Output of a DFT surrogate for known or invented materials.

With ML-r²SCAN, we obtain for F6 O1 Sn4 in P2_12_12_1 a highest thickness-shear piezoelectric coupling K² of 2.7 %.